Approximate values from a learned model for possibly hypothetical materials:

When tetragonal Co-Ru-Al compound CoRuAl2 [P4/mmm] is calculated with ML-DFT (r2SCAN), the predicted band gap is 0.00 eV.

We ran ML-DFT (r2SCAN) on tetragonal Sb2MgSi [P4/mmm] and found that its predicted band gap is 0.00 eV.